GaAs1−xSbx (x = 0.125)/In0.4375Al0.5625As0.75Sb0.25, (001) orientation, at the in-plane lattice constant of GaSb
functional: ML-HSE06 with spin–orbit coupling
remark: this method failed a lab check
conduction band offset of the second layer with respect to the first layer: 0.57 eV

ZnxCd1−xSe (x = 0.0625)/In0.125Al0.875As0.625Sb0.375, (001) orientation, at the in-plane lattice constant of Zn0.5625Cd0.4375Se
functional: ML-HSE06 with spin–orbit coupling
remark: this method failed a lab check
conduction band offset of the second layer with respect to the first layer: 1.07 eV

GaAs/In0.5Ga0.5As on GaAs(001)
functional: ML-HSE06 with spin–orbit coupling
remark: this method failed a lab check
conduction band offset of the second layer with respect to the first layer: -0.35 eV

In0.1875Ga0.8125As/Al0.25Ga0.75As0.9375Sb0.0625 on GaAs(001)
functional: ML-HSE06 with spin–orbit coupling
remark: this method failed a lab check
conduction band offset of the second layer with respect to the first layer: 0.36 eV

In0.375Ga0.625As0.8125Sb0.1875/InxAl1−xP (x = 0.75), (001) orientation, at the in-plane lattice constant of InP
functional: ML-HSE06 with spin–orbit coupling
remark: this method failed a lab check
conduction band offset of the second layer with respect to the first layer: 0.56 eV

AlAs0.4375P0.0625Sb0.5/InxGa1−xP (x = 0.875), (001) orientation, at the in-plane lattice constant of Hg0.625Zn0.375S
functional: ML-HSE06 with spin–orbit coupling
remark: this method failed a lab check
conduction band offset of the second layer with respect to the first layer: -0.35 eV

In0.5625Ga0.4375As0.875P0.125/InxAl1−xAs (x = 0.4375), (110) orientation, at the in-plane lattice constant of Ge
functional: ML-HSE06 with spin–orbit coupling
remark: this method failed a lab check
conduction band offset of the second layer with respect to the first layer: 0.35 eV

In0.25Ga0.75As0.6875Sb0.3125/MgS, (001) orientation, at the in-plane lattice constant of InP
functional: ML-HSE06 with spin–orbit coupling
remark: this method failed a lab check
conduction band offset of the second layer with respect to the first layer: 0.92 eV

Si1−xGex (x = 0.71875)/Sn, (001) orientation, at the in-plane lattice constant of GaAs
functional: ML-HSE06 with spin–orbit coupling
remark: this method failed a lab check
conduction band offset of the second layer with respect to the first layer: 0.00 eV

AlxGa1−xAs (x = 0.75)/In0.375Al0.625As0.5P0.5, (001) orientation, at the in-plane lattice constant of GaAs
functional: ML-HSE06 with spin–orbit coupling
remark: this method failed a lab check
conduction band offset of the second layer with respect to the first layer: -0.07 eV

In0.5Al0.3125Ga0.1875As/Cd0.375Mg0.625S0.3125Se0.6875 on InP(001)
functional: ML-HSE06 with spin–orbit coupling
remark: this method failed a lab check
conduction band offset of the second layer with respect to the first layer: 0.23 eV

InAs1−xPx (x = 0.875)/InxAl1−xP (x = 0.6875), (001) orientation, at the in-plane lattice constant of InP
functional: ML-HSE06 with spin–orbit coupling
remark: this method failed a lab check
conduction band offset of the second layer with respect to the first layer: 0.48 eV

ZnxCd1−xSe (x = 0.5625)/HgxMg1−xSe (x = 0.3125), (001) orientation, at the in-plane lattice constant of Hg0.3125Mg0.6875Se
functional: ML-HSE06 with spin–orbit coupling
remark: this method failed a lab check
conduction band offset of the second layer with respect to the first layer: -0.05 eV

In0.25Ga0.75As0.0625Sb0.9375/In0.25Al0.375Ga0.375Sb on GaSb(110)
functional: ML-HSE06 with spin–orbit coupling
remark: this method failed a lab check
conduction band offset of the second layer with respect to the first layer: 0.42 eV

Si1−xGex (x = 0.90625)/Al0.125Ga0.875As0.9375P0.0625, (001) orientation, at the in-plane lattice constant of Ge
functional: ML-HSE06 with spin–orbit coupling
remark: this method failed a lab check
conduction band offset of the second layer with respect to the first layer: 0.06 eV

MgS1−xTex (x = 0.4375)/HgxZn1−xTe (x = 0.0625), (001) orientation, at the in-plane lattice constant of Zn0.125Cd0.875Se
functional: ML-HSE06 with spin–orbit coupling
remark: this method failed a lab check
conduction band offset of the second layer with respect to the first layer: -0.07 eV